Surrogate-model predictions

Ti2InN (0001) (P63/mmc)/BaAl2O4 (0001) (P6322) interface
functional: ML-estimated r2SCAN+rVV10
remark: this method failed a lab check: work of separation
work of separation: 2.5 J/m²

RuO2 (110) (P42/mnm)/RbCaF3 (110) (Pm-3m) interface
functional: ML-estimated r2SCAN+rVV10
remark: this method failed a lab check: work of separation
work of separation: 1.44 J/m²